Estimates for ideal, clean interfaces

{"compound": "I-42d ZnSnP2(110)/Fm-3m PbTe(110) stack", "method": "ML-estimated r2SCAN+rVV10", "work of separation [J/m²]": 0.59}
{"compound": "Im-3m Mo(100)/P4/nmm HfSiS(001) stack", "method": "ML-estimated r2SCAN+rVV10", "work of separation [J/m²]": 2.37}
{"compound": "Im-3m W(111)/Pm-3m SrMg(111) stack", "method": "ML-estimated r2SCAN+rVV10", "work of separation [J/m²]": 2.73}
{"compound": "P63/mmc C(0001) on I4/mcm Zr2Si(101)", "method": "ML-estimated r2SCAN+rVV10", "work of separation [J/m²]": 1.05}
{"compound": "I4/mcm Ni2B(211) on F-43m BeSe(110)", "method": "ML-estimated r2SCAN+rVV10", "remark": "this method failed a lab check: work of separation", "work of separation [J/m²]": 1.27}
{"compound": "R-3m Sb2Te3(0001)/P63/mmc K3As(0001) stack", "method": "ML-estimated r2SCAN+rVV10", "work of separation [J/m²]": 0.45}
{"compound": "Pm-3m ZrRu(100)/R-3m CuGaO2(01-12) stack", "method": "ML-estimated r2SCAN+rVV10", "remark": "this method failed a lab check: work of separation", "work of separation [J/m²]": 2.77}
{"compound": "P63mc MoN(10-11)/Im-3m Li(110) stack", "method": "ML-estimated r2SCAN+rVV10", "work of separation [J/m²]": 2.36}
{"compound": "Pnma Sb2S3(101)/P-4m2 Si3Ge(110) [diamond structure (100)] stack", "method": "ML-estimated r2SCAN+rVV10", "work of separation [J/m²]": 0.84}
{"compound": "Fd-3m Fe3O4(110)/I-42d CuInSe2(110) stack", "method": "ML-estimated r2SCAN+rVV10", "remark": "this method failed a lab check: work of separation", "work of separation [J/m²]": 1.07}
{"compound": "Fd-3m Pd13Te3(100)/P4/mmm MnGa(001) stack", "method": "ML-estimated r2SCAN+rVV10", "work of separation [J/m²]": 3.73}
{"compound": "Im-3m Na(110)/F-43m CdSe(110) stack", "method": "ML-estimated r2SCAN+rVV10", "remark": "this method failed a lab check: work of separation", "work of separation [J/m²]": 0.84}
{"compound": "Pmmn Cu3Sn(100)/P63mc AlN(11-20) stack", "method": "ML-estimated r2SCAN+rVV10", "remark": "this method failed a lab check: work of separation", "work of separation [J/m²]": 1.63}
{"compound": "P63/mmc Pt2Si3(0001)/R32 Ni3S2(10-11) stack", "method": "ML-estimated r2SCAN+rVV10", "work of separation [J/m²]": 1.62}
{"compound": "Im-3m Mo(110)/P4/mmm CuAu(001) stack", "method": "ML-estimated r2SCAN+rVV10", "work of separation [J/m²]": 4.15}
{"compound": "Fm-3m Ir2P(100) on P63/mmc WS2(0001)", "method": "ML-estimated r2SCAN+rVV10", "remark": "this method failed a lab check: work of separation", "work of separation [J/m²]": 1.69}
{"compound": "P42/mnm TaO2(110)/Cmc21 Ag5SbS4(110) stack", "method": "ML-estimated r2SCAN+rVV10", "remark": "this method failed a lab check: work of separation", "work of separation [J/m²]": 1.03}
{"compound": "Immm Nb3B4(001)/Pnma LaScO3(001) stack", "method": "ML-estimated r2SCAN+rVV10", "remark": "this method failed a lab check: work of separation", "work of separation [J/m²]": 2.44}
{"compound": "Ti(0001)/Ti-terminated Ti2SC(0001) stack", "method": "ML-estimated r2SCAN+rVV10", "remark": "this method has passed no lab check, and failed one on pairs that react", "work of separation [J/m²]": 4.22}
{"compound": "Ni(111)/Zr-terminated Zr2SnC(0001) stack", "method": "ML-estimated r2SCAN+rVV10", "remark": "this method has passed no lab check, and failed one on pairs that react", "work of separation [J/m²]": 4.82}
{"compound": "Fm-3m YH2(111) on P3221 CaIr2P2(10-10)", "method": "ML-estimated r2SCAN+rVV10", "remark": "this method failed a lab check: work of separation", "work of separation [J/m²]": 1.58}
{"compound": "Pm-3m ThTe(111)/P63/mmc Ti2GaC(0001) stack", "method": "ML-estimated r2SCAN+rVV10", "work of separation [J/m²]": 2.73}
{"compound": "P-3m1 Sc2C(10-10)/Pnma SrRuO3(010) stack", "method": "ML-estimated r2SCAN+rVV10", "work of separation [J/m²]": 4.75}
{"compound": "P6422 TaSi2(10-11)/P6322 BaAl2O4(0001) stack", "method": "ML-estimated r2SCAN+rVV10", "remark": "this method failed a lab check: work of separation", "work of separation [J/m²]": 1.29}
{"compound": "R-3m CuCrO2(1-102)/F-43m AlSb(110) stack", "method": "ML-estimated r2SCAN+rVV10", "work of separation [J/m²]": 1.18}
{"compound": "Pm-3m ThRh3(100) on Pm-3m SrHg(100)", "method": "ML-estimated r2SCAN+rVV10", "work of separation [J/m²]": 3.21}
{"compound": "I4/m Zr5Te4(110) on Fm-3m GdSb(100)", "method": "ML-estimated r2SCAN+rVV10", "work of separation [J/m²]": 1.14}
{"compound": "Pnma TiB(210)/Im-3m W(100) stack", "method": "ML-estimated r2SCAN+rVV10", "work of separation [J/m²]": 6.11}
{"compound": "P4/mmm FeNi(101)/P63/mmc BN(0001) stack", "method": "ML-estimated r2SCAN+rVV10", "remark": "this method failed a lab check: work of separation", "work of separation [J/m²]": 1.01}
{"compound": "Pnnm InS(010) on R-3m CdCl2(0001)", "method": "ML-estimated r2SCAN+rVV10", "work of separation [J/m²]": 0.18}
{"compound": "I41/amd MoB(001)/P21/c As2S3(010) stack", "method": "ML-estimated r2SCAN+rVV10", "remark": "this method failed a lab check: work of separation", "work of separation [J/m²]": 1.2}
{"compound": "R-3m MoB2(10-11)/R32 Ni3Se2(11-20) stack", "method": "ML-estimated r2SCAN+rVV10", "work of separation [J/m²]": 4.13}